Task: estimate the ML model of a learned potential result for melt-quenched amorphous Ge-Se-Sb (39 at.% Se and 14 at.% Sb, balance Ge).
Answer: ρ_mass 4.91 g/cm3

Task: estimate the ML model of a learned potential result for melt-quenched amorphous O-Si-Ga (20 at.% Si and 17 at.% Ga, balance O).
Answer: ρ_mass 2.93 g/cm3

Q: What does an ML model of a learned potential give for amorphous Al66Y34 oxide?
A: The ρ_mass is 3.81 g/cm3.

Q: What does an ML model of a learned potential give for melt-quenched amorphous SiYAlTiON (16.5 at.% Si, 12.7 at.% Y, 5.8 at.% Al, 3.5 at.% Ti, 49.2 at.% O and 12.3 at.% N)?
A: The ρ_mass is 3.68 g/cm3.

Task: estimate the ML model of a learned potential result for melt-quenched amorphous Te-As-Sb (35 at.% As and 15 at.% Sb, balance Te).
Answer: ρ_mass 5.60 g/cm3

Task: estimate the ML model of a learned potential result for melt-quenched amorphous silicon strontium scandium oxide (Si₀.₄₂Sr₀.₃₆Sc₀.₂₂O₁.₅₃).
Answer: ρ_mass 3.52 g/cm3

Q: What does an ML model of a learned potential give for melt-quenched amorphous TaYSiScON (15.9 at.% Ta, 8.9 at.% Y, 8.5 at.% Si, 3.7 at.% Sc, 37.8 at.% O and 25.2 at.% N)?
A: The ρ_mass is 6.09 g/cm3.

Q: What does an ML model of a learned potential give for amorphous Ti83Sc17 oxide?
A: The ρ_mass is 4.31 g/cm3.

Q: What does an ML model of a learned potential give for melt-quenched amorphous SiMgTiON (34 at.% Si, 2.3 at.% Mg, 1.9 at.% Ti, 37.1 at.% O and 24.7 at.% N)?
A: The ρ_mass is 2.68 g/cm3.

Task: estimate the ML model of a learned potential result for melt-quenched amorphous MgLaTiON (30.9 at.% Mg, 11.1 at.% La, 6.3 at.% Ti, 34.6 at.% O and 17 at.% N).
Answer: ρ_mass 4.19 g/cm3

Q: What does an ML model of a learned potential give for melt-quenched amorphous silicon aluminum magnesium oxide (Si₀.₅₈Al₀.₃₁Mg₀.₁₁O₁.₇₃₅)?
A: The ρ_mass is 2.42 g/cm3.

Q: What does an ML model of a learned potential give for melt-quenched amorphous Se-Ge-Sb (34 at.% Ge and 14 at.% Sb, balance Se)?
A: The ρ_mass is 4.80 g/cm3.

Task: estimate the ML model of a learned potential result for amorphous Al oxynitride with 5% N.
Answer: ρ_mass 2.96 g/cm3

Q: What does an ML model of a learned potential give for amorphous Si80Al20 oxynitride with 36% N?
A: The ρ_mass is 2.66 g/cm3.

Task: estimate the ML model of a learned potential result for melt-quenched amorphous aluminum silicon titanium oxide (Al₀.₇Si₀.₂Ti₀.₁O₁.₆₅).
Answer: ρ_mass 2.85 g/cm3

Q: What does an ML model of a learned potential give for melt-quenched amorphous silicon scandium oxide (Si₀.₅₇Sc₀.₄₃O₁.₇₈₅)?
A: The ρ_mass is 2.81 g/cm3.

Q: What does an ML model of a learned potential give for melt-quenched amorphous silicon magnesium oxide (Si₀.₅₄Mg₀.₄₆O₁.₅₄)?
A: The ρ_mass is 2.56 g/cm3.

Q: What does an ML model of a learned potential give for amorphous Si80Al20 oxynitride with 22% N?
A: The ρ_mass is 2.52 g/cm3.

Q: What does an ML model of a learned potential give for melt-quenched amorphous Te-As (31 at.% As, balance Te)?
A: The ρ_mass is 5.56 g/cm3.

Q: What does an ML model of a learned potential give for amorphous Sr63Al22Be15 oxynitride with 15% N?
A: The ρ_mass is 4.01 g/cm3.

Task: estimate the ML model of a learned potential result for melt-quenched amorphous S-Si-Ga (14 at.% Si and 11 at.% Ga, balance S).
Answer: ρ_mass 2.07 g/cm3

Q: What does an ML model of a learned potential give for melt-quenched amorphous SiAlTaScON (20.3 at.% Si, 7.4 at.% Al, 4.2 at.% Ta, 3.2 at.% Sc, 61.1 at.% O and 3.9 at.% N)?
A: The ρ_mass is 3.14 g/cm3.

Q: What does an ML model of a learned potential give for melt-quenched amorphous Se-Te-Ga-Sb (34 at.% Te, 25 at.% Ga and 5 at.% Sb, balance Se)?
A: The ρ_mass is 5.08 g/cm3.

Task: estimate the ML model of a learned potential result for melt-quenched amorphous Ga-Te-Ge (14 at.% Te and 9 at.% Ge, balance Ga).
Answer: ρ_mass 4.93 g/cm3

Q: What does an ML model of a learned potential give for amorphous Si20Ge14S66?
A: The ρ_mass is 1.88 g/cm3.

Task: estimate the ML model of a learned potential result for melt-quenched amorphous SiScON (24.4 at.% Si, 14.4 at.% Sc, 42.8 at.% O and 18.4 at.% N).
Answer: ρ_mass 3.02 g/cm3

Q: What does an ML model of a learned potential give for amorphous Si47Tb45La8 oxide?
A: The ρ_mass is 4.55 g/cm3.

Q: What does an ML model of a learned potential give for amorphous Pt64Ga27Ti9 oxynitride with 7% N?
A: The ρ_mass is 4.85 g/cm3.

Task: estimate the ML model of a learned potential result for amorphous Sb82Y18 oxide.
Answer: ρ_mass 4.55 g/cm3

Task: estimate the ML model of a learned potential result for melt-quenched amorphous Te-Ga (44 at.% Ga, balance Te).
Answer: ρ_mass 5.04 g/cm3

Q: What does an ML model of a learned potential give for amorphous Si80Sr20 oxide?
A: The ρ_mass is 2.69 g/cm3.

Task: estimate the ML model of a learned potential result for melt-quenched amorphous As₃Te₇.
Answer: ρ_mass 5.57 g/cm3